Surrogate-model predictions

Crystal  Method  Remark  Ideal work of separation [J/m²]
DyH<sub>2</sub> (111) (Fm-3m) on a LiGa (100) (Fd-3m) substrate  surrogate r2SCAN+rVV10  -  1.4
Pd(001) on Ta2O5(111) (B-type pentoxide structure)  surrogate r2SCAN+rVV10  this method failed a lab check: a work of adhesion's change between two substrates  1.1
Nb<sub>5</sub>Ge<sub>3</sub> (110) (I4/mcm) on an Ag (111) (Fm-3m) substrate  surrogate r2SCAN+rVV10  -  2.6
interface between Ti (0001) and WO<sub>3</sub> (010)  surrogate r2SCAN+rVV10  this method failed a lab check: a work of adhesion's change between two substrates  3.9
Ti<sub>2</sub>O<sub>3</sub> (0001) (R-3c) on a Fe (111) (Im-3m) substrate  surrogate r2SCAN+rVV10  -  2
P4/mbm Nb3B2(111) on P-62m Pt2Ge(10-10)  surrogate r2SCAN+rVV10  -  4.3
P6/mmm MgB2(10-11) on P42/mnm IrO2(110)  surrogate r2SCAN+rVV10  -  3.5
Fe<sub>3</sub>Al (100) (Fm-3m) on a ScSb (100) (Fm-3m) substrate  surrogate r2SCAN+rVV10  -  2.7
Na (100) (Im-3m) on an Au (100) (Fm-3m) substrate  surrogate r2SCAN+rVV10  -  1.6
P63/mmc Ti2GaC(0001) on P63mc AlN(0001)B  surrogate r2SCAN+rVV10  this method failed a lab check: work of separation  4.8
SrZrO<sub>3</sub> (010) (Pnma) on an InGaAs<sub>2</sub> (100) (P-4m2) [zincblende (110)] substrate  surrogate r2SCAN+rVV10  -  0.8
Ti<sub>2</sub>C (111) (Fd-3m) on a Ca<sub>4</sub>P<sub>2</sub>O (001) (I4/mmm) substrate  surrogate r2SCAN+rVV10  this method failed a lab check: work of separation  1.5